Estimates for ideal, clean interfaces

P6/mmm YGa2(10-11)/R-3m NaRhO2(0001) by estimated r2SCAN+rVV10 (remark: this method failed a lab check: work of separation) → ideal work of separation (W_sep) 0.78 J/m2